Approximate values from a learned model for materials that may not exist:

amorphous SiO2/HfO2 with an oxide layer of Ce by ML-DFT (r2SCAN) (remark: a learned potential made the glass; this method failed a lab check; the HfO2 is largely crystalline) -> threshold shift -0.49 V
amorphous SiO2/HfO2 with an oxide layer of U by ML-DFT (r2SCAN) (remark: a learned potential made the glass; this method failed a lab check; the HfO2 is largely crystalline) -> threshold shift -0.26 V
amorphous SiO2/HfO2 with a mixed-oxide dipole layer (75% C, 25% Ba) by ML-DFT (r2SCAN) (remark: a learned potential made the glass; this method failed a lab check; the HfO2 is largely crystalline) -> threshold shift -0.97 V
amorphous SiO2/HfO2 interface with 3.6×10¹⁴ cesium atoms per cm² added as an oxide layer by ML-DFT (r2SCAN) (remark: a learned potential made the glass; this method failed a lab check; the HfO2 is largely crystalline) -> threshold shift -2.19 V
amorphous SiO2/HfO2 with a mixed-oxide dipole layer (75% Ce, 25% Ac) by ML-DFT (r2SCAN) (remark: a learned potential made the glass; this method failed a lab check; the HfO2 is largely crystalline) -> threshold shift -0.51 V
amorphous SiO2/HfO2 with a mixed-oxide dipole layer (75% Li, 25% Sr) by ML-DFT (r2SCAN) (remark: a learned potential made the glass; this method failed a lab check; the HfO2 is largely crystalline) -> threshold shift -0.96 V
amorphous SiO2/HfO2 with an oxide layer of 75% Ta and 25% P by ML-DFT (r2SCAN) (remark: a learned potential made the glass; this method failed a lab check; the HfO2 is largely crystalline) -> threshold shift -0.31 V
amorphous SiO2/HfO2 with a mixed-oxide dipole layer (75% Pb, 25% Ge) by ML-DFT (r2SCAN) (remark: a learned potential made the glass; this method failed a lab check; the HfO2 is largely crystalline) -> threshold shift -0.79 V